Estimated by a model fitted to DFT

Formula	Space group	Case	Method	Result
α-Al2O3	-	complex of the Sn-on-Al substitution and substitutional P on the O site at nearest-neighbour separation	ML-predicted HSE06	charge-conserving binding energy for P_O(-1) + Sn_Al(+1) → P_O–Sn_Al(0) 1.61 eV
o-HfO2	Pca21	H at an interstitial site and As at a site normally held by O on neighbouring sites	surrogate HSE06	binding energy of the +2 complex 0.38 eV